compound	theory	remark	effective work function [eV]
a-SiO2 covered by crystalline Ni3Mo	ML-r2SCAN	a learned potential made the glass; this method failed a lab check	4.5
a-HfO2 covered by crystalline RhW	ML-r2SCAN	a learned potential made the glass; this method failed a lab check	4.3
a-SiO2 covered by TaSi3	ML-r2SCAN	a learned potential made the glass; this method failed a lab check	4.4
a-HfO2 covered by largely disordered La3Ru	ML-r2SCAN	a learned potential made the glass; this method failed a lab check	3.3
a-HfO2 covered by crystalline C3Sn, with 2 interfacial O atoms per nm²	ML-r2SCAN	a learned potential made the glass; this method failed a lab check	4.4
a-HfO2 covered by largely disordered Zr3Tc, with 4.5 interfacial O atoms per nm²	ML-r2SCAN	a learned potential made the glass; this method failed a lab check	3.5
a-Al2O3 covered by V3Ta	ML-r2SCAN	a learned potential made the glass; this method failed a lab check	3.8
a-Al2O3 covered by Ni3Al	ML-r2SCAN	a learned potential made the glass; this method failed a lab check	4.3
a-ZrO2 covered by crystalline HfWC2	ML-r2SCAN	a learned potential made the glass; this method failed a lab check	3.9
In3Hf on amorphous Al2O3	ML-r2SCAN	a learned potential made the glass; this method failed a lab check	4.1
crystalline Tc3Ta on amorphous HfO2	ML-r2SCAN	a learned potential made the glass; this method failed a lab check	4.1
a-HfO2 covered by crystalline Ti3Mo, with 2 interfacial O atoms per nm²	ML-r2SCAN	a learned potential made the glass; this method failed a lab check	3.6
a-Al2O3 covered by crystalline Y3Ru	ML-r2SCAN	a learned potential made the glass; this method failed a lab check	3.3
NiZr on amorphous ZrO2 with 4.5 O/nm² between them	ML-r2SCAN	a learned potential made the glass; this method failed a lab check	3.7
a-SiO2 covered by MgBi	ML-r2SCAN	a learned potential made the glass; this method failed a lab check	3.6
Cd3Os on amorphous HfSiO4	ML-r2SCAN	a learned potential made the glass; this method failed a lab check	4.0
a-HfO2 covered by largely disordered BaOs	ML-r2SCAN	a learned potential made the glass; this method failed a lab check	3.3
a-HfO2 covered by Os3Ag	ML-r2SCAN	a learned potential made the glass; this method failed a lab check	4.1
a-ZrO2 covered by crystalline MoNbN2	ML-r2SCAN	a learned potential made the glass; this method failed a lab check	3.7
a-HfO2 covered by crystalline RhTa	ML-r2SCAN	a learned potential made the glass; this method failed a lab check	4.0
a-HfO2 covered by IrIn	ML-r2SCAN	a learned potential made the glass; this method failed a lab check	4.1
a-HfO2 covered by crystalline Ir3Ni, with 4.5 interfacial O atoms per nm²	ML-r2SCAN	a learned potential made the glass; this method failed a lab check	5.5
a-HfSiO4 covered by crystalline TaN	ML-r2SCAN	a learned potential made the glass; this method failed a lab check	5.0
a-HfO2 covered by Zn3Os	ML-r2SCAN	a learned potential made the glass; this method failed a lab check	3.7
a-HfO2 covered by CuSc	ML-r2SCAN	a learned potential made the glass; this method failed a lab check	3.4
a-Al2O3 covered by crystalline Zr3HfC4, with 4.5 interfacial O atoms per nm²	ML-r2SCAN	a learned potential made the glass; this method failed a lab check	3.7
a-ZrO2 covered by PtW	ML-r2SCAN	a learned potential made the glass; this method failed a lab check	4.4
a-HfO2 covered by Pb3Bi	ML-r2SCAN	a learned potential made the glass; this method failed a lab check	4.2
largely disordered BeRh on amorphous HfSiO4 with 7 O/nm² between them	ML-r2SCAN	a learned potential made the glass; this method failed a lab check	5.0
Mo3Ta on amorphous HfSiO4	ML-r2SCAN	a learned potential made the glass; this method failed a lab check	4.1
Ti3Hf on amorphous HfSiO4	ML-r2SCAN	a learned potential made the glass; this method failed a lab check	3.9
a-Al2O3 covered by Al3Re, with 7 interfacial O atoms per nm²	ML-r2SCAN	a learned potential made the glass; this method failed a lab check	3.6